Estimated by a model fitted to DFT

formula; theory; remark; result
Pm3̄m HoRh(111) grown on Pnma SrHfO₃(010); ML-r²SCAN+rVV10; this method failed a lab check: work of separation; interface separation energy 2.04 J/m²
Fm3̄m Ca(110) grown on Fm3̄m Na₂O(111); ML-r²SCAN+rVV10; this method failed a lab check: work of separation; interface separation energy 0.81 J/m²
C2/m TaSb₂(201̄) grown on P2₁/c MoO₂(101̄); ML-r²SCAN+rVV10; -; interface separation energy 0.88 J/m²
Ni(111) on Mo2B(101) (CuAl2 structure); ML-r²SCAN+rVV10; this method has passed no lab check, and failed one on pairs that react; work of interfacial separation per unit area 4.55 J/m²
P6/mmm HfB₂(112̄0) grown on Im3̄m V(100); ML-r²SCAN+rVV10; -; interface separation energy 5.18 J/m²
I4/mmm Pt₂Si(100) grown on R3̄m KPrO₂(0001); ML-r²SCAN+rVV10; this method failed a lab check: work of separation; interface separation energy 0.64 J/m²
C2/c ZrMo₂O₈(111̄) grown on P4₂/mnm ZnF₂(110); ML-r²SCAN+rVV10; -; interface separation energy 0.83 J/m²
Pnma SrRuO3(010) on Pm-3m ScAl3(100); ML-r²SCAN+rVV10; -; interface separation energy 4.98 J/m²